formula & symmetry & functional & magnetisation [T] \\
\hline
Li4MnPd3O8 & C2/m & ML-r²SCAN & 0.006 \\